Machine-learning estimates, not calculations

Formula, Space group, System, Theory, Result
monoclinic HfO2, -, substitutional Lu on the Hf site paired with Se at a site normally held by O at nearest-neighbour distance, ML-estimated HSE06, binding energy (positive if they attract) (Lu_Hf(-1) + Se_O(+8) → Lu_Hf–Se_O(+7)) 1.89 eV
InGaZnO4, P2/m, "interstitial H with a single Sn atom replacing In as its nearest neighbour, an ordered alloy", estimated HSE06, defect-pair binding energy for Sn_In(+1) + H_i(+1) → Sn_In–H_i(+2) -0.39 eV
bixbyite In2O3, Ia-3, complex of an Al atom occupying an In site and S on the O site, estimated HSE06, fixed-charge binding energy (q = +6) 1.15 eV
h-boron nitride, -, chromium interstitial complexed with the vanadium interstitial, ML-predicted HSE06, Eb for Fermi energy at mid-gap (> 0 is attractive) 0.64 eV
HfZrO4, Pc, "As on O's site next to Y on Hf's site, an ordered alloy", surrogate HSE06, neutral-state association energy 2.3 eV
zinc-blende GaAs, -, nearest-neighbour pair of S on the As sublattice and the La-on-Ga substitution, estimated HSE06, binding energy (positive if they attract) (between neutral defects) 0.37 eV
α-quartz SiO2, -, one Ga atom in place of a host Si atom directly beside Sn on the Si sublattice, estimated HSE06, binding energy evaluated at mid-gap -0.05 eV
β-Ga2O3, -, complex of a Si atom occupying an O site and a Ti atom occupying a Ga site, estimated HSE06, pair binding energy at total charge +5 -1.27 eV
2H-WSe2, P63/mmc, As_W-Cl_Se complex, surrogate HSE06, binding energy (positive if they attract) (between neutral defects) 1.8 eV
4H-SiC, -, In_Si-Mg_Si pair, ML-HSE06, energy released by the reaction In_Si(-1) + Mg_Si(-1) → In_Si–Mg_Si(-2) -0.28 eV
zinc-blende AlAs, -, La_Al substitutional defect in the first coordination shell of a vacant Al site, surrogate HSE06, binding energy (positive if they attract) (La_Al(0) + v_Al(-2) → La_Al–v_Al(-2)) 0.57 eV
hexagonal La2O3, -, P_La-C_i pair, estimated HSE06, binding energy (positive if they attract) (between neutral defects) 3.08 eV
m-ZrO2, -, nearest-neighbour configuration of the Si-on-Zr substitution and one Ge atom in place of a host Zr atom, ML-estimated HSE06, "energy lowering upon pairing, Ge_Zr(-2) + Si_Zr(-1) → Ge_Zr–Si_Zr(-3) 0.13 eV"
cubic BAs, F-43m, Be on B's site next to F on As's site, estimated HSE06, charge-conserving binding energy for Be_B(-1) + F_As(+2) → Be_B–F_As(+1) 2.17 eV
zinc-blende GaSb, -, 1NN complex of substitutional Sn on the Ga site with P at a site normally held by Ga, ML-HSE06, neutral binding energy 0.18 eV
CaF2, Fm-3m, I_F substitution next to an Y atom occupying a Ca site, ML-estimated HSE06, defect-pair binding energy for I_F(0) + Y_Ca(-1) → I_F–Y_Ca(-1) 1.06 eV
"hafnon, HfSiO4", -, Mn at a site normally held by Si and an interstitial Ni atom on neighbouring sites, surrogate HSE06, complex binding energy with E_F at mid-gap 1.57 eV
theta-Al2O3, -, Zn on Al's site next to interstitial Mn, estimated HSE06, defect-pair binding energy for Zn_Al(-1) + Mn_i(+1) → Zn_Al–Mn_i(0) 0.94 eV
β-Si3N4, -, interstitial Li in the first coordination shell of O on the N sublattice, ML-predicted HSE06, binding energy (positive if they attract) (O_N(+1) + Li_i(+1) → O_N–Li_i(+2)) -0.89 eV
wurtzite AlN, -, nearest-neighbor pair of Hf replacing an Al atom and As in place of one N atom, ML-HSE06, binding energy (positive if they attract) (between neutral defects) 0.42 eV
fluorite CeO2, -, "extra, interstitial carbon atom next to a copper interstitial", ML-estimated HSE06, binding energy (positive if they attract) (C_i(+2) + Cu_i(+1) → C_i–Cu_i(+3)) 0.48 eV
zinc-blende GaP, -, Fe on Ga's site next to Ti on Ga's site, surrogate HSE06, binding energy with pair and constituents neutral 0.63 eV
C, Fd-3m, H on C's site next to interstitial C, surrogate HSE06, binding energy (positive if they attract) (between neutral defects) 7.45 eV
germanium, -, Ge_i interstitial beside substitutional nitrogen on the germanium sublattice, ML-estimated HSE06, binding energy associated with N_Ge(-1) + Ge_i(0) → N_Ge–Ge_i(-1) 2.46 eV